Estimated by a model fitted to DFT

Compound & Symmetry & System & Theory & Result \\
\hline
InGaAs2 & - & interstitially diffusing Ti in charge state +4, ordered zinc-blende & ML-estimated HSE06 & migration energy 1.57 eV \\
WSe2 & P63/mmc & chromium migration by the interstitial mechanism, bulk 2H, charge +1 & surrogate r2SCAN & migration energy 0.94 eV \\
HfO2 & P21/c & vacancy-mediated As_O (V_O partner) carrying total charge +1, monoclinic & ML-predicted r2SCAN & migration enthalpy 2.88 eV \\
cubic BN & - & Cr_i in the +3 charge state & surrogate r2SCAN & long-range migration barrier 2.48 eV \\